# Learned estimates of DFT results for real and hypothetical materials (not first-principles results)

TiPd$_{14}$Sn (P4/mmm, #123), neutral Ti vacancy (VTi), Ti-rich / ML-r2SCAN / ΔE$_{f}$ 3.9 eV